# Estimates from a network trained on simulations for possibly hypothetical materials

Compound & Space group & Case & Method & Remark & Result \\
\hline
Hf6CoSn12Rh2 & Cmcm & (114) surface & ML-r²SCAN & - & WF 4.33 eV \\
triclinic Mn5MoH15C10S2O6 & P-1, #2 & - & ML-r2SCAN+rVV10 & - & CBM effective mass 11.0 m0 \\
Au (111)/BP (110) interface & - & - & ML-r2SCAN+rVV10 & this method failed a lab check & work of interfacial separation 1.80 J m⁻² \\
hexagonal Li2O2 & P6_3/mmc, #194 & - & ML-HSE & - & estimated bandgap energy 4.36 eV \\
rhombohedral HfTa4WN3O3 & R3m, #160 & neutral vacant N site, N-rich regime & ML-r²SCAN & - & formation energy E_f 2.48 eV \\
Ru87Ti4Hf3B6 metallic glass & - & - & ML-r²SCAN & a learned potential made the glass & energy of formation 0.16 eV atom⁻¹ \\
orthorhombic Sc6Pb5 & Ibam, #72 & - & ML-r²SCAN & - & electron-phonon resistivity at 300 K 174 μΩ·cm \\
triclinic C15H11BrO2S & P-1, #2 & - & ML-r2SCAN+rVV10 & - & heat of formation -0.07 eV atom⁻¹ \\
rhombohedral ordered Ga0.5Al1.5O3 & R-3, #148 & substitutional Cl impurity at the O site, growth conditions most conducive to defect formation & ML-r2SCAN with HSE06 band edges & further charges may be stable & midgap formation energy 3.40 eV \\
tetragonal O6SnAl & P4/mmm, #123 & - & ML-r²SCAN & - & Drude plasma frequency 1.67 eV \\
orthorhombic TlSH & Cmcm, #63 & substitutional As impurity at the S site, growth conditions most conducive to defect formation & ML-r2SCAN with HSE06 band edges & further charges may be stable & midgap formation energy 0.84 eV \\
CdSnN2 & R-3m & - & ML-HSE & - & estimated bandgap energy 1.14 eV \\
monoclinic Yb2YBiSb2Se9 & P2_1/c, #14 & - & ML-vdW-DF3-opt2 & - & estimated bandgap energy 0.00 eV \\
Zr2Mn2SbTe & P4/nmm & - & ML-r²SCAN & - & heat of formation -0.55 eV atom⁻¹ \\
hexagonal Y3CuGeSe7 & P6_3, #173 & substitutional Zr impurity at the Y site & ML-r2SCAN with HSE06 band edges & further charges may be stable & (-1/0) defect level above the top of the valence band 1.97 eV \\
orthorhombic La3Ag3Zn8 & Immm, #71 & - & ML-r2SCAN, from the Fermi surface & - & mean plasma frequency 3.33 eV \\
In0.1875Al0.5625Ga0.25As0.875P0.125/Si (substrate: Ge(001)) & - & - & ML-HSE06 + SOC & this method failed a lab check & CBO (Si relative to In0.1875Al0.5625Ga0.25As0.875P0.125) -0.88 eV \\
orthorhombic BaSrMg2Ru2O8 & Immm, #71 & - & ML-r²SCAN & - & ε_elec from r2SCAN 8.1 \\
trigonal Ta3Mn4Al3InIr & P3, #143 & - & ML-r²SCAN & - & Drude plasma frequency 1.50 eV \\
HfMgGa6TeO15 & P-31c & neutral O vacancy, O-rich & ML-HSE & - & formation energy E_f 2.64 eV \\
monoclinic TiS3 & P2_1/m, #11 & vacant S site, growth conditions most conducive to defect formation & ML-r2SCAN+rVV10 with HSE06 band edges & further charges may be stable & midgap formation energy 0.43 eV \\
orthorhombic MgPt2 & Pnma, #62 & (013)-oriented surface & ML-r²SCAN & - & surface energy 1.55 J m⁻² \\
Cu (110)/BaO (100) interface & - & - & ML-r2SCAN+rVV10 & this method failed a lab check & work of interfacial separation 1.07 J m⁻² \\
Rh2Sn on InAlAs2(001) & - & - & ML-r²SCAN & - & interface energy per unit area 0.59 J m⁻² \\
1L-Bi2Te3 contacted by IrTe2 & - & - & ML-r2SCAN+rVV10 with HSE06 band edges & this method failed a lab check & n-type Schottky barrier -0.25 eV \\
AlAs0.6875P0.3125/GaAs0.375P0.625 on In0.3125Ga0.6875P(001) & - & - & ML-HSE06 + SOC & this method failed a lab check & VBO (AlAs0.6875P0.3125 relative to GaAs0.375P0.625) -0.45 eV \\
orthorhombic GdNiAl4 & Cmcm, #63 & - & ML-GGA-PBEsol & - & electron-phonon resistivity at 300 K 23.4 μΩ·cm \\
Cu (111) bonded to KBr (110) (rock salt structure) & - & - & ML-r2SCAN+rVV10 & this method failed a lab check & work of separation (WoS) 0.47 J m⁻² \\
TiAl3 (112) on a Gd3GaO6 (110) substrate & - & - & ML-r2SCAN+rVV10 with HSE06 band edges & this method failed a lab check; 4f levels left out & n-type Schottky barrier 1.65 eV \\
SrAl2 & P63/mmc & (10-12) surface & ML-r2SCAN+rVV10 & - & surface energy 0.91 J m⁻² \\
monolayer MoSi2N4 on Td-WTe2 & - & - & ML-r2SCAN+rVV10 with HSE06 band edges & this method failed a lab check & n-type Schottky barrier 0.95 eV \\
PtS2 (0001)/Cs2ZrCl6 (111) junction & - & - & ML-r2SCAN+rVV10 with HSE06 band edges & - & VBO (PtS2 relative to Cs2ZrCl6) 2.00 eV \\